Estimates, from a fitted model

Columns: ML-estimated hardness [HV]; ML-estimated bulk modulus K [GPa]; ML-estimated total thermal conductivity [W/(m K)]; ML-estimated highest optical phonon frequency [cm⁻¹]; ML-estimated formation enthalpy [eV/atom]
SrNdCu0.92Li0.08S3 | 290 60 1.28 310 -1.9
scandium platinum carbide ScPt$_3$C | 584 209 9.1 590 -0.65
Pr2Mg3Ge2C | 452 72 2.90 430 -0.57
titanium hafnium carbide Ti$_{0.7}$Hf$_{0.3}$C | 2767 239 33.9 670 -1.0
erbium calcium germanide Er$_{0.89}$Ca$_{4.11}$Ge$_4$ | 387 54 3.35 250 -0.74
titanium niobium silicide Ti$_{0.63}$Nb$_{0.37}$Si$_2$ | 1070 163 43.1 420 -0.59
Ca-Be compound Ca$_3$Be$_8$ | 604 61 53 630 0.02
zirconium molybdenum carbide Zr$_{0.9}$Mo$_{0.1}$C | 2667 228 19.8 630 -1.0